Surrogate-model predictions for materials that may not exist (not first-principles results).

According to ML-r²SCAN+rVV10, NbW2S2Se4 (space group P3m1) has a total DOS at the Fermi energy calculated with SOC of 0.20 per eV per atom.
According to ML-r²SCAN+rVV10 shifted to the HSE06 gap, RbTlTe (space group P4/nmm) has a limiting efficiency of a 0.5-micrometre-thick solar cell based on the direct absorption spectrum of 23 %.